However they are worded, all statements below give machine-learned estimates of the named method's results, not calculations or measurements. Some random noise has been added.

Note that the ML-HSE06 binding energy (positive if they attract) (between neutral defects) for a Cu_Ge-Si_Ge pair in α-Ge is -0.09 eV.
With ML-HSE06, the pair binding energy (neutral charge states, negative if unbound) for a single O adatom paired with Se at a site normally held by Mo at nearest-neighbour distance in 1L-MoTe2 is 0.5 eV.
For the lanthanum monogermanide/silicon(110) heterointerface hosting one Ge atom in place of a host Si atom (remark: an idealized interface), the segregation energy (negative when the best interface site is more stable than a site inside the semiconductor) expected from ML-r²SCAN is -0.43 eV.
The short answer is that the ML-r²SCAN segregation energy (minimum dopant energy over interface sites minus its energy within the semiconductor) for Al on a host lattice site at the interface that germanium(111) forms with platinum silicide (remark: an idealized interface) is -1.41 eV.
Next is an extra Zr atom between lattice sites sitting between the Hf4CuSi4 film and the silicon(100) surface (remark: an idealized interface), where ML-r²SCAN puts the dopant segregation energy (positive if the dopant prefers the semiconductor interior to every interface site) at -2.7 eV.
Checked the ML-HSE06 complex binding energy for neutral pair from neutral constituents (isolated defects minus complex) for the Co(i)–Ag(i) pair in bixbyite diindium trioxide and got about 0.1 eV.
ML-r²SCAN predicts the work of separation after relaxation for the interface between silver(111) and silica(111) (α-cristobalite structure) containing 11.4 B atoms per square nanometre (remark: not checked against measurements) to be 0.3 J/m2.
The ML-r²SCAN number for the impurity-modified work of separation of the interface between rhenium(0001) and dimolybdenum carbide (111) (ζ-Fe2N type) containing Cl at an areal density of 13.3 nm^-2 (remark: not checked against measurements) is about 2.1 J/m2.
The value we adopt for the ML-HSE06 E_b for neutral defects (isolated defects minus complex) of Se on S's site next to interstitial B in 2H-MoS2 (P63/mmc) is 0.2 eV.
In the ML-r²SCAN description of the Al_i defect at the junction of HfRu (relaxed from COD 1538250) and silicon(110) (remark: an idealized interface), the interface segregation energy (referenced to the dopant inside the semiconductor, negative if the best interface site attracts it) is -3.0 eV.
Applied to S at an interstitial site bound to a vacant site bordered by three S in substitutional positions in diamond-cubic Ge (Fd-3m), ML-HSE06 gives the sequential binding energy (energy with which the preformed neutral cluster holds one further neutral interstitial) as about 2.1 eV.
ML-r²SCAN bulk-to-interface segregation energy for one C atom in place of a host Si atom at the Rh2Si/silicon(111) interface (remark: an idealized interface): -0.73 eV.
The short answer is that the ML-HSE06 complex binding energy for neutral defects (positive = bound) for the Br–C complex (Br$_{\mathrm{O}}$–C$_{\mathrm{O}}$) in quartz-type GeO$_2$ is about 3.4 eV.
In the ML-HSE06 description of a magnesium-on-silicon substitution neighboring a tantalum-on-germanium substitution in zinc-blende Si0.5Ge0.5 (ordered alloy), the binding energy E_b for neutral pair from neutral constituents (positive means attraction) is 2.0 eV.
Result for an interface holding 1.1e15 C atoms per square centimetre between rhenium(0001) and vanadium monoboride (111) (CrB type) (remark: not checked against measurements), ML-r²SCAN level, relaxed separation work: 4.3 J/m2.
